Q: What does ML-HSE06 give for Li$_{2}$PaS$_{6}$Sr$_{3}$ (C2/m)?
A: The estimated E$_{g}$ is 2.11 eV.

Q: What does ML-HSE06 give for ScSeSi (P4/nmm)?
A: The estimated E$_{g}$ is 0.00 eV.

Task: estimate the ML-HSE06 result for Fe$_{4}$Ni$_{17}$Pt$_{3}$Rh$_{2}$ (C2/m).
Answer: estimated E$_{g}$ 0.00 eV

Task: estimate the ML-HSE06 result for Ba$_{2}$F$_{6}$Mn (C2/m).
Answer: estimated E$_{g}$ 5.40 eV